Machine-learning estimates, not calculations

Fm-3m CdF2(111) on I41/amd BaCu2O2(100) by estimated r2SCAN+rVV10 → work of separation W$_{sep}$ 0.8 J/m²
SrAg$_{5}$(0001) (P6/mmm)/C(0001) (P6$_{3}$/mmc) interface by estimated r2SCAN+rVV10 → work of separation W$_{sep}$ 0.5 J/m²
Nb$_{5}$N$_{6}$(0001) (P6$_{3}$/mcm)/Ti$_{2}$GaC(0001) (P6$_{3}$/mmc) interface by estimated r2SCAN+rVV10 → work of separation W$_{sep}$ 2.2 J/m²
CuTe(001) (Pmmn)/Ni(111) (Fm-3m) interface by estimated r2SCAN+rVV10 → work of separation W$_{sep}$ 1.5 J/m²
TiC(100) (Fm-3m)/Ni$_{3}$Se$_{2}$(01-12) (R32) interface by estimated r2SCAN+rVV10 → work of separation W$_{sep}$ 0.7 J/m²
In(101) on top of rutile-type ZnF$_{2}$(110) by estimated r2SCAN+rVV10 (remark: this method failed a lab check: a work of adhesion's change between two substrates) → work of separation W$_{sep}$ 0.5 J/m²
Ru$_{4}$Si$_{3}$(001) (Pnma)/Y$_{2}$MoO$_{6}$(010) (C2/c) interface by estimated r2SCAN+rVV10 (remark: this method failed a lab check: work of separation) → work of separation W$_{sep}$ 1.7 J/m²
AgGaS$_{2}$(101) (I-42d)/GeTe(100) (Fm-3m) interface by estimated r2SCAN+rVV10 → work of separation W$_{sep}$ 0.5 J/m²